Surrogate-model predictions

| formula | space group | system | functional | remark | result |
|---|---|---|---|---|---|
| SiC | - | +2 state of Mo_int, 3C | ML-predicted r2SCAN | - | long-range migration barrier 2.38 eV |
| cubic Y2O3 | Ia-3 | La occupying one Y site directly beside F on the O sublattice | surrogate HSE06 | shallow levels aren't counted | transition level below conduction band (-1/-2) 0.04 eV |
| fluorite CeO2 | - | complex of a single Na atom replacing Ce and a single B atom replacing Ce at nearest-neighbour separation | ML-estimated HSE06 | - | binding energy (positive if they attract) (B_Ce(-1) + Na_Ce(-1) → B_Ce–Na_Ce(-2)) 0.95 eV |
| HfZrO4 | Pc | one C atom in place of a host Hf atom in the first coordination shell of one Cd atom in place of a host Zr atom, an ordered alloy | ML-predicted HSE06 | - | neutral complex dissociation energy 1.31 eV |
| wurtzite AlN | - | nearest-neighbour pair of B occupying one Al site and substitutional As on the N site | ML-HSE06 | shallow levels aren't counted | transition level above valence band (+3/+2) 0.61 eV |
| monoclinic HfO2 | P21/c | Cu_Hf substitutional defect as a nearest neighbour of Si substituting for Hf | ML-HSE06 | shallow levels aren't counted | energy of the -2/-3 transition above the valence band top 3.12 eV |
| corundum (Al2O3) | - | substitutional Te on the O site and I occupying one O site on neighbouring sites | estimated HSE06 | - | complex binding energy for total charge +5 -0.44 eV |
| zircon-type ZrSiO4 | - | complex of Ca in place of one Si atom and Ge replacing a Zr atom | estimated HSE06 | - | binding energy (positive if they attract) (Ca_Si(-2) + Ge_Zr(-2) → Ca_Si–Ge_Zr(-4)) -0.86 eV |
| m-ZrO2 | - | Na_Zr-Y_Zr pair | estimated HSE06 | shallow levels aren't counted | transition level above valence band (-2/-4) 1.96 eV |
| tetragonal GeO2 | - | P-on-O substitution immediately neighbouring one N atom in place of a host O atom | estimated HSE06 | - | binding energy (positive if they attract) (between neutral defects) 0.98 eV |
| Pt | Fm-3m | Sn_Pt–V_Pt pair, fcc | estimated r2SCAN | - | rate-limiting migration barrier 1.36 eV |
| WSe2 | P63/mmc | silicon migration by the interstitial mechanism, bulk 2H, charge -2 | surrogate r2SCAN | - | rate-limiting migration barrier 1.28 eV |
| wurtzite GaN | - | P_N-Cu_i complex | ML-predicted HSE06 | shallow levels aren't counted | transition level below conduction band (+2/+1) 2.54 eV |
| Sc2O3 | Ia-3 | interstitial F diffusion, bixbyite, charge -1 | ML-predicted r2SCAN | - | rate-limiting migration barrier 1.62 eV |
| beta-Ga2O3 | - | Re_Ga-Cr_i complex | ML-predicted HSE06 | - | binding energy of the pair in charge state +5 -1.83 eV |
| zinc-blende GaP | F-43m | Cd on Ga's site next to interstitial vanadium (V, which isn't a vacancy) | ML-predicted DFT-HSE06 | - | binding energy for (Cd_Ga-vanadium_i)× from Cd_Ga′ + vanadium_i• (positive means attraction) 0.64 eV |
| silicon | - | Fe_i-H_i complex | ML-predicted HSE06 | - | binding energy (attraction positive) for Fe_i(+1) + H_i(-1) → Fe_i–H_i(0) 1.53 eV |
| wurtzite ZnO | - | Mo substituting for Zn with Mg on the Zn sublattice as its nearest neighbour | estimated HSE06 | - | binding energy for E_F pinned at the conduction band's bottom 0.01 eV |
| zinc-blende GaSb | F-43m | complex of Cu substituting for Ga and Mg substituting for Ga | surrogate HSE06 | - | binding energy (positive if they attract) (Cu_Ga(0) + Mg_Ga(-1) → Cu_Ga–Mg_Ga(-1)) 0.04 eV |
| fluorite CaF2 | - | extra, interstitial H atom beside Sr at a Ca site | ML-estimated HSE06 | shallow levels aren't counted | position of the +1/-1 level above the VBM 6.05 eV |
| bixbyite In2O3 | Ia-3 | Cd_In substitutional defect adjacent to Br occupying one O site | ML-estimated HSE06 | shallow levels aren't counted | position of the +4/+2 level above the VBM 0.38 eV |
| litharge-type SnO | - | vacant O site with interstitial C as its nearest neighbour | estimated HSE06 | - | E_B (neutral) 1.43 eV |
| ZnSe | F-43m | +1 state of Co_i, zinc-blende | ML-HSE06 | - | hopping barrier for long-range diffusion 0.44 eV |
| β-Si3N4 | - | 1NN complex of one Fe atom in an interstitial position with P occupying one Si site | estimated HSE06 | - | binding energy for E_F pinned at mid-gap 0.19 eV |
| rhombohedral LaAlO3 | - | nearest-neighbor pair of a missing aluminum atom and a sulfur atom occupying an oxygen site | ML-predicted HSE06 | - | binding energy for E_F pinned at the valence band's top 4.81 eV |
| BeO | P63mc | Sr migration by the interstitial mechanism, wurtzite, charge +2 | ML-estimated r2SCAN | - | migration enthalpy 1.53 eV |
| Si2N2O | Cmc21 | Te on the O sublattice with La occupying one Si site as its nearest neighbour | ML-HSE06 | - | equilibrium binding energy at the valence band's top 3.01 eV |
| CdTe | F-43m | substitutional Hf on the Cd sublattice diffusing with a Cd vacancy [0], zinc-blende | ML-estimated r2SCAN | - | hopping barrier for long-range diffusion 1.35 eV |